Surrogate-model predictions for real and hypothetical materials:

We ran ML-r2SCAN, quasi-harmonic to first order on B2RuRh3W2 (space group P31m) and found that its mean linear thermal expansion at 300 K by r2SCAN is 6.8 10⁻⁶/K.
When Ni3RhSe6 (space group R3) is calculated with ML-r2SCAN+rVV10, the mean linear thermal expansion at 300 K is 10.5 ppm/K.